ML estimates (not first-principles results)

Ba3La2Al2Si4Ge4 (No. 62) by ML-r2SCAN → G 30.9 GPa
RuGa on CdTe(110) by ML-r2SCAN → interfacial energy 0.84 J/m2
Rh(110)/single-layer GaSe contact by ML-r2SCAN+rVV10 with HSE06 band edges (remark: this method failed a lab check) → Φ_Bn 1.02 eV
Fm-3m Ar(100) on I-42d AgInS2(103) by ML-r2SCAN+rVV10 (remark: this method failed a lab check) → work of interfacial separation 0.12 J/m2